monoclinic CuNbO3 in No. 12, Ti_{Nb} by ML-r²SCAN with HSE06 band edges (remark: further charges may be stable) → (0/-) charge transition level above the VBM 0.53 eV
tetragonal RbHgO in No. 139, O_{i} by ML-DD-RSH-CAM (remark: further charges may be stable) → (0/-) charge transition level above the VBM 2.50 eV
cubic Hf3P4 in No. 220, P_{i} by ML-DFT-HSE06 (remark: further charges may be stable) → (0/-) charge transition level above the VBM 0.40 eV
tetragonal Sr2GaTaO6 (strontium gallium tantalate) in No. 87, Li_{Sr} by ML-r²SCAN with HSE06 band edges (remark: further charges may be stable) → (0/-) charge transition level above the VBM 0.75 eV
tetragonal ordered CaSe0.5S0.5 in No. 122, H_{i} by ML-r²SCAN+rVV10 with HSE06 band edges (remark: further charges may be stable) → (0/-) charge transition level above the VBM 2.28 eV
Ba2TiS4 in P21/m, interstitial H by ML-DD-RSH-CAM (remark: further charges may be stable) → (0/-) charge transition level above the VBM 2.74 eV
orthorhombic Cu2CdGeTe2Se2 in No. 42, Sb_{Te} by ML-DFT-HSE06 (remark: further charges may be stable) → (0/-) charge transition level above the VBM 0.21 eV
hexagonal InN (indium nitride) in No. 186, In_{N} by ML-DFT-HSE06 (remark: further charges may be stable) → (0/-) charge transition level above the VBM 1.07 eV
tetragonal CaGa2GeN4 in No. 121, Ca_{Ga} by ML-r²SCAN with HSE06 band edges (remark: further charges may be stable) → (0/-) charge transition level above the VBM 0.74 eV
monoclinic Be3Al2N4 in No. 15, Al_{N} by ML-r²SCAN with HSE06 band edges (remark: further charges may be stable) → (0/-) charge transition level above the VBM 3.70 eV
monoclinic Ca3AlN3 in No. 14, Fe_{Al} by ML-r²SCAN with HSE06 band edges (remark: further charges may be stable) → (0/-) charge transition level above the VBM 2.70 eV
monoclinic ordered ZnGeAs1.5P0.5 in No. 5, C_{P} by ML-r²SCAN with HSE06 band edges (remark: further charges may be stable) → (0/-) charge transition level above the VBM 0.01 eV
monoclinic SiS2 (silicon disulfide) in No. 14, N_{S} by ML-DFT-HSE06 (remark: further charges may be stable) → (0/-) charge transition level above the VBM 1.23 eV
trigonal MoSeS (molybdenum sulfide selenide) in No. 164, V_{S} by ML-DD-RSH-CAM (remark: further charges may be stable) → (0/-) charge transition level above the VBM 0.83 eV
Cu3As4S3Br3 in Pnma, Cu vacancy by ML-DD-RSH-CAM (remark: further charges may be stable) → (0/-) charge transition level above the VBM 0.46 eV
arsenopyrite-type FeAsTe, As_{i} by ML-r²SCAN with HSE06 band edges (remark: further charges may be stable) → (0/-) charge transition level above the VBM 0.95 eV
monoclinic SrSiN2 in No. 14, Li_{Sr} by ML-DFT-HSE06 (remark: further charges may be stable) → (0/-) charge transition level above the VBM 0.22 eV
triclinic Cs12Mg4ZnBi6Sb2 in No. 1, Te_{Sb} by ML-r²SCAN+rVV10 with HSE06 band edges (remark: further charges may be stable) → (0/-) charge transition level above the VBM 1.19 eV
monoclinic CrO3 (chromium trioxide) in No. 14, Sb_{O} by ML-r²SCAN with HSE06 band edges (remark: further charges may be stable) → (0/-) charge transition level above the VBM 2.81 eV
Rb2Te3 in Pnma, Sb on Te's site by ML-DD-RSH-CAM (remark: further charges may be stable) → (0/-) charge transition level above the VBM 1.13 eV
4M-yttrium fluoroselenide, Br_{F} by ML-r²SCAN with HSE06 band edges (remark: further charges may be stable) → (0/-) charge transition level above the VBM 3.17 eV
orthorhombic CaMg2AlSe4 in No. 19, V_{Se} by ML-DFT-HSE06 (remark: further charges may be stable) → (0/-) charge transition level above the VBM 1.82 eV
trigonal Ba3Mg2Ag2As4 in No. 164, Ag_{Mg} by ML-DFT-HSE06 (remark: further charges may be stable) → (0/-) charge transition level above the VBM 0.00 eV
YSc3Se6 in P21/m, Mn on Sc's site by ML-r²SCAN with HSE06 band edges (remark: further charges may be stable) → (0/-) charge transition level above the VBM 0.47 eV